* Ir16Ti2Sc3Hf3 (P-3m1): ML-r2SCAN modulus of elasticity in shear 138 GPa
* IrFe2Ti6 (P2/m): ML-r²SCAN+rVV10 modulus of elasticity in shear 74 GPa
* CdZr (Pm-3m): ML-r2SCAN modulus of elasticity in shear 37.8 GPa
* ZrRuNiMg5 (I4mm): ML-r2SCAN modulus of elasticity in shear 40.3 GPa